crystal & symmetry & system & functional & remark & result \\
\hline
TiSb2 deposited on O-terminated diamond(110) & - & - & ML-DFT-r2SCAN & - & interfacial energy -2.91 J/m2 \\
monolayer PbI2 on In(001) & - & - & ML-r2SCAN+rVV10 with HSE06 band edges & this method failed a lab check & n-type SBH -0.20 eV \\
Ir2Si deposited on ZnTe(001) & - & - & ML-DFT-r2SCAN & - & interfacial energy 1.24 J/m2 \\
Zr3Lu2BaTeS12 & No. 147 & - & ML-r2SCAN+rVV10 and PBEsol+U & - & electronic contribution to the dielectric constant 8.2 \\
GeCo3O6 & No. 148 & O vacancy defect & ML-DD-RSH-CAM & further charges may be stable & acceptor ionization energy (0/-1) 3.13 eV \\
ScF2 & P63/mmc & (0001) surface & ML-r2SCAN+D4 & - & ionisation energy 4.10 eV \\
ZnPtS2 & P2/m & N on S's site, in the growth that favours it most & ML-r2SCAN+rVV10 with HSE06 band edges & further charges may be stable & ΔHf (EF = E_VBM + Eg/2) 2.83 eV \\
In5Se & No. 12 & - & ML-r2SCAN+rVV10 & - & compression modulus 39.3 GPa \\
monolayer ZrS3 on Zn(10-10) & - & - & ML-r2SCAN+rVV10 & - & ideal work of separation (unrelaxed) 0.38 J/m2 \\
BaSi7N10 & No. 7 & S-on-N substitution & ML-DFT-HSE06 & further charges may be stable & charge-state transition level (+1/0) referenced to the VBM 4.17 eV \\
MnV3Ga3Ni16Pd9 & P4/mmm & - & ML-r2SCAN, quasi-harmonic to first order & - & r²SCAN orientation-averaged coefficient of linear thermal expansion at 300 K 11.6 ppm/K \\
amorphous Ti53Al25Si22 oxynitride with 18% N & - & - & ML-DFT-r2SCAN & a learned potential made the glass & formation energy per atom (ΔEf) -2.62 eV per atom \\